Machine-learning estimates, not calculations

Rh(111) on YF3(111) (β-YF3 structure)
functional: ML-predicted r2SCAN+rVV10
remark: this method failed a lab check: a work of adhesion's change between two substrates
W_sep: 0.68 J m⁻²

Pm3̄m MgPd (100)/Im3̄m Mo (111)
functional: ML-predicted r2SCAN+rVV10
W_sep: 3.74 J m⁻²

P2₁/c Co₂Al₉ (101)/P6₃/mmc Tm (0001)
functional: ML-predicted r2SCAN+rVV10
W_sep: 3.18 J m⁻²

Pnnm InS(010) on P43212 Cu2S(102)
functional: ML-predicted r2SCAN+rVV10
W_sep: 0.59 J m⁻²

I4/mcm Pt3Ge(101) on P63/mmc Ru2B3(10-12)
functional: ML-predicted r2SCAN+rVV10
W_sep: 3.87 J m⁻²

P21/m Ta2Se3(10-1) on P2/c InTaO4(010)
functional: ML-predicted r2SCAN+rVV10
remark: this method failed a lab check: work of separation
W_sep: 0.4 J m⁻²

Fm3̄m Co₂MnSn (110)/P4̄m2 AlGaAs₂ (112) [zincblende (110)]
functional: ML-predicted r2SCAN+rVV10
remark: this method failed a lab check: work of separation
W_sep: 1.88 J m⁻²

Pnma Sr₃SiO (010)/Pnma BiF₃ (010)
functional: ML-predicted r2SCAN+rVV10
W_sep: 1.69 J m⁻²

P6̄m2 MoP (0001)/Fd3̄m LaRh₂ (110)
functional: ML-predicted r2SCAN+rVV10
W_sep: 4.02 J m⁻²

P-3m1 ZrSe2(0001) on P63/mmc WSe2(0001)
functional: ML-predicted r2SCAN+rVV10
W_sep: 0.3 J m⁻²

Im-3m Li(110) on I4/mmm Pt2Si(101)
functional: ML-predicted r2SCAN+rVV10
W_sep: 2.69 J m⁻²

P4/mmm CoPt (100)/Cmcm La₃TaO₇ (001)
functional: ML-predicted r2SCAN+rVV10
remark: this method failed a lab check: work of separation
W_sep: 2.35 J m⁻²